{"compound": "monolayer phosphorene/Ti(0001) interface", "method": "ML-r2SCAN+rVV10 with HSE06 band edges", "remark": "this method failed a lab check", "electron barrier height [eV]": 0.84}